Machine-learning estimates, not calculations

zinc-blende Si0.5Ge0.5, complex formed by substitutional arsenic on the silicon site and substitutional oxygen on the silicon site, atomically ordered alloy
functional: ML-predicted HSE06
binding energy (positive if they attract) (Fermi level at the conduction band's bottom): 0.91 eV

4H-carborundum (space group P63mc), complex formed by substitutional gallium on the silicon site and substitutional platinum on the carbon site
functional: ML-estimated HSE06
binding energy (positive if they attract) (Ga_Si(-1) + Pt_C(-1) → Ga_Si–Pt_C(-2)): -0.15 eV

alpha-Al2O3 (space group R-3c), Mo on Al's site next to interstitial Fe
functional: ML-estimated HSE06
binding energy (positive if they attract) (between neutral defects): 1.01 eV

zinc-blende boron nitride, complex formed by substitutional hafnium on the boron site and substitutional manganese on the boron site
functional: estimated HSE06
binding energy (positive if they attract) (Hf_B(0) + Mn_B(-1) → Hf_B–Mn_B(-1)): 1.3 eV

diamond cubic Si (space group Fd-3m), Sb on Si's site next to interstitial Na
functional: ML-estimated HSE06
binding energy (positive if they attract) (between neutral defects): -0.05 eV

monoclinic zirconium oxide, complex formed by substitutional aluminum on the zirconium site and substitutional barium on the zirconium site
functional: ML-predicted HSE06
binding energy (positive if they attract) (Al_Zr(-1) + Ba_Zr(-2) → Al_Zr–Ba_Zr(-3)): 0.57 eV

monoclinic indium gallium zinc oxide (space group P2/m), complex formed by substitutional scandium on the gallium site and substitutional yttrium on the zinc site, atomically ordered alloy
functional: surrogate HSE06
binding energy (positive if they attract) (Sc_Ga(0) + Y_Zn(+1) → Sc_Ga–Y_Zn(+1)): 0.09 eV

2H-aluminium nitride, complex formed by an aluminum vacancy defect and an aluminum vacancy defect
functional: ML-estimated HSE06
binding energy (positive if they attract) (v_Al(-3) + v_Al(-2) → v_Al–v_Al(-5)): -1.85 eV

α-quartz silicon dioxide (space group P3221), complex formed by substitutional phosphorus on the silicon site and a hydrogen interstitial defect
functional: estimated HSE06
binding energy (positive if they attract) (P_Si(-1) + H_i(-1) → P_Si–H_i(-2)): 0.09 eV

α-beryllia, complex formed by substitutional indium on the beryllium site and substitutional silicon on the beryllium site
functional: ML-predicted HSE06
binding energy (positive if they attract) (In_Be(-1) + Si_Be(-2) → In_Be–Si_Be(-3)): 0.96 eV

HfO2 (space group Pca21), vacancy of O next to interstitial Li
functional: ML-predicted HSE06
binding energy (positive if they attract) (v_O(-2) + Li_i(-1) → v_O–Li_i(-3)): 1.13 eV

cubic calcium difluoride, complex formed by substitutional beryllium on the calcium site and a sodium interstitial defect
functional: ML-estimated HSE06
binding energy (positive if they attract) (Be_Ca(-1) + Na_i(+1) → Be_Ca–Na_i(0)): 1.34 eV